ML estimates for real and hypothetical materials (not simulated directly):

[ML-DFT (r2SCAN)] Tl2La4Si3O15(0001) [P-6m2]: ionization energy = 5.93 eV
[ML-DFT (r2SCAN)] MgSnO3 (magnesium metastannate) [C2/c], (11-3)-oriented surface: ionization energy = 6.74 eV